Estimated by a model fitted to DFT

film of V3Ge(110) (Pm-3n) on ZnS(110) (F-43m) by ML-estimated r²SCAN+rVV10 (remark: this method failed a lab check: work of separation) -> work of separation 2.61 J/m²
P-1 CaGe2O5(010) on P63/mmc WS2(0001) by ML-estimated r²SCAN+rVV10 -> work of separation 0.27 J/m²
film of LuVO4(100) (I41/amd) on K2O(110) (Fm-3m) by ML-estimated r²SCAN+rVV10 -> work of separation 1.18 J/m²
film of TiN(100) (Fm-3m) on Pd3B(001) (Pnma) by ML-estimated r²SCAN+rVV10 -> work of separation 2.07 J/m²
film of Pd7Se2(001) (P21/c) on BaO2(001) (I4/mmm) by ML-estimated r²SCAN+rVV10 (remark: this method failed a lab check: work of separation) -> work of separation 0.73 J/m²
film of Co2B(101) (I4/mcm) on Ca3Ti2O7(100) (Cmc21) by ML-estimated r²SCAN+rVV10 (remark: this method failed a lab check: work of separation) -> work of separation 1.05 J/m²
film of Ag2BaS2(10-11) (P-3m1) on InP(100) (F-43m) by ML-estimated r²SCAN+rVV10 -> work of separation 0.9 J/m²
film of LaZn(110) (Pm-3m) on Cu3TaS4(100) (P-43m) by ML-estimated r²SCAN+rVV10 (remark: this method failed a lab check: work of separation) -> work of separation 1.53 J/m²
Pm-3n W(100) on Fm-3m CaTe(100) by ML-estimated r²SCAN+rVV10 (remark: this method failed a lab check: work of separation) -> work of separation 1.44 J/m²
film of AuSn(10-11) (P63/mmc) on Cu2GeSe3(010) (Cc) by ML-estimated r²SCAN+rVV10 (remark: this method failed a lab check: work of separation) -> work of separation 0.96 J/m²
Fd-3m Ge(110) on Pnma LaScO3(100) by ML-estimated r²SCAN+rVV10 -> work of separation 1.39 J/m²
film of Al(111) (Fm-3m) on CuAu3(111) (Pm-3m) by ML-estimated r²SCAN+rVV10 -> work of separation 2.89 J/m²